Compound & Functional & Remark & Barrier height for electrons going from the first layer to the second layer [eV] \\
\hline
interface of KTa$_{0.25}$Sb$_{0.75}$O$_3$ with K$_{0.5}$Na$_{0.5}$TaO$_3$ grown on NaTa$_{0.5}$Nb$_{0.5}$O$_3$(001) & an ML model of a dielectric-dependent hybrid with spin–orbit coupling & this method failed a lab check & 0.78 \\